Estimated by a model fitted to DFT

{"formula": "C-type O3Y2", "case": "(La_Y + K_i) complex", "xc": "surrogate HSE", "binding energy (positive if they attract) (La_Y(+1) + K_i(+1) → La_Y–K_i(+2)) [eV]": -0.11}
{"formula": "wurtzite GaN", "sg": "P63mc", "case": "As on N's site next to interstitial Co", "xc": "ML-estimated HSE", "binding energy (positive if they attract) (As_N(0) + Co_i(+2) → As_N–Co_i(+2)) [eV]": 0.28}
{"formula": "CuAu-I ordered As2GaIn", "sg": "P-4m2, #115", "case": "(Ge_Ga + F_i) complex, an ordered alloy", "xc": "ML-predicted HSE", "binding energy (positive if they attract) (between neutral defects) [eV]": 0.95}
{"formula": "monoclinic HfO2", "sg": "P2_1/c, #14", "case": "(Mo_Hf + Co_i) complex", "xc": "ML-estimated HSE", "binding energy (positive if they attract) (Mo_Hf(+2) + Co_i(+2) → Mo_Hf–Co_i(+4)) [eV]": -0.91}